Estimates for ideal, clean interfaces

- TbZn(110)/Ti$_{2}$InN(0001) junction: surrogate r²SCAN+rVV10 work of separation per unit area 3.2 J/m^2
- FeNi(101)/VP(10-10) junction: surrogate r²SCAN+rVV10 work of separation per unit area 3.5 J/m^2
- Sr(10-10)/SbI$_{3}$(0001) junction: surrogate r²SCAN+rVV10 (remark: this method failed a lab check: work of separation) work of separation per unit area 1.6 J/m^2
- 1T'-MoTe$_{2}$(001)/MoB$_{2}$(10-11) junction: surrogate r²SCAN+rVV10 work of separation per unit area 1.5 J/m^2